# Estimates from a network trained on simulations for real and hypothetical materials (not simulated directly)

Q: What does ML-r²SCAN+rVV10 give for a bilayer of TaTe₄Cl (remark: this method failed a lab check)?
A: The work of separation is 0.31 J/m^2.

Q: What does ML-DFT (r2SCAN) give for trigonal LaRhPO (112̄0) (space group No. 164)?
A: The WF is 3.4 eV.

Task: estimate the ML-DFT (r2SCAN) result for the VPd₃–GaN(101̄0) interface.
Answer: energy per unit interface area 1.3 J/m^2

Q: What does ML-r²SCAN+U give for cubic Ni₂Y₂H₇ (space group No. 227) (remark: without LO-TO splitting)?
A: The highest phonon wavenumber at q = 0 (without LO–TO splitting) is 1585 cm-1.

Q: What does ML-DFT (r2SCAN) give for melt-quenched amorphous FeMoWTa (atomic ratio Fe:Mo:W:Ta = 61:21:12:6) (remark: a learned potential made the glass; the modulus is about 15% above a fully relaxed glass's)?
A: The Young modulus is 158 GPa.

Q: What does ML-hybrid DFT (HSE06) give for triclinic Y₅Nb₂O₁₂ (001) (space group No. 2) (from the bulk band edges)?
A: The IP is 3.8 eV.

Q: What does ML-r²SCAN+rVV10 give for LiCuUS3 (space group R-3)?
A: The isotope-pure κ_ph at T = 300 K, averaged over directions (BTE, r2SCAN) is 2.4 W/(m·K).

Task: estimate the ML model of the study of a defect (r²SCAN, against HSE06's band edges) result for a substitutional bismuth impurity at the manganese site in orthorhombic Sr₂Mn₁₄NiO₁₇ (space group No. 44) (remark: further charges may be stable).
Answer: ΔE_f of the defect at midgap under optimal growth conditions for its formation 1.9 eV